Machine-learning estimates, not calculations

ML-r2SCAN+rVV10 run on cubic PbSe(110)/cubic Bi2Sn2O7(110) interface finished: W_sep = 0.41 J m⁻²
ML-r2SCAN+rVV10 run on bcc Li(100)/C15 ScNi2(100) interface finished: W_sep = 2.21 J m⁻²
ML-r2SCAN+rVV10 run on P63/mmc Tc(0001) on Im-3m Li(110) finished: W_sep = 2.27 J m⁻²
ML-r2SCAN+rVV10 run on AuCu3-type TmIn3(110)/C15 HfMo2(111) interface finished: W_sep = 3.49 J m⁻²
ML-r2SCAN+rVV10 run on orthorhombic Y4C5(010)/rutile RuO2(110) interface finished: W_sep = 4.25 J m⁻²
ML-r2SCAN+rVV10 run on P4/mmm TaRu(111) on P6/mmm TaB2(10-11) finished: W_sep = 4.03 J m⁻²
ML-r2SCAN+rVV10 run on L12 ThRh3(110)/pyrochlore Bi2Ru2O7(110) interface finished: W_sep = 3.7 J m⁻²
ML-r2SCAN+rVV10 run on P4/nmm BiOCl(001) on Fm-3m NaCl(100) finished: W_sep = 0.36 J m⁻²
ML-r2SCAN+rVV10 run on tetragonal CuAl2(110)/Heusler Co2MnSn(111) interface finished: W_sep = 3.97 J m⁻²
ML-r2SCAN+rVV10 run on Pm-3m PrB6(111) on P63mc CdBr2(0001) [4H polytype] (remark: this method failed a lab check: work of separation) finished: W_sep = 0.27 J m⁻²
ML-r2SCAN+rVV10 run on Heusler Co2MnSn(100)/tetragonal BaZrN2(001) interface (remark: this method failed a lab check: work of separation) finished: W_sep = 1.46 J m⁻²
ML-r2SCAN+rVV10 run on tetragonal FePd(101)/tetragonal Mo5Si3(101) interface finished: W_sep = 3.9 J m⁻²
ML-r2SCAN+rVV10 run on W(110) on top of PdSi(011) (remark: this method has passed no lab check, and failed one on pairs that react) finished: W_sep = 3.83 J m⁻²
ML-r2SCAN+rVV10 run on hexagonal Re(10-11)/rhombohedral RbLuS2(10-11) interface (remark: this method failed a lab check: work of separation) finished: W_sep = 1.15 J m⁻²
ML-r2SCAN+rVV10 run on delafossite PtCoO2(01-12)/rhombohedral RbNdS2(10-14) interface (remark: this method failed a lab check: work of separation) finished: W_sep = 0.89 J m⁻²
ML-r2SCAN+rVV10 run on Pm-3m TbMg(100) on Pm-3m TbHg(100) finished: W_sep = 3.15 J m⁻²
ML-r2SCAN+rVV10 run on cubic LuRh2(111)/hexagonal Ta4AlC3(0001) interface finished: W_sep = 5.33 J m⁻²
ML-r2SCAN+rVV10 run on F-43m BeS(110) on P63/mmc BaNiO3(10-10) finished: W_sep = 0.51 J m⁻²
ML-r2SCAN+rVV10 run on tetragonal TaP(001)/orthorhombic Ca2Sn(100) interface (remark: this method failed a lab check: work of separation) finished: W_sep = 2.2 J m⁻²
ML-r2SCAN+rVV10 run on Fm-3m Rh(110) on P4/mcc NbTe4(110) finished: W_sep = 2.64 J m⁻²
ML-r2SCAN+rVV10 run on δ-NbN(100)/monoclinic Ni3Sn4(001) interface finished: W_sep = 1.69 J m⁻²
ML-r2SCAN+rVV10 run on fcc Ag(111)/cubic Fe(100) interface finished: W_sep = 2.37 J m⁻²
ML-r2SCAN+rVV10 run on fcc Al(111)/hexagonal Hf5Si3(10-10) interface finished: W_sep = 3.44 J m⁻²
ML-r2SCAN+rVV10 run on orthorhombic Sc2Se3(001)/orthorhombic Y3TaO7(100) interface finished: W_sep = 1.05 J m⁻²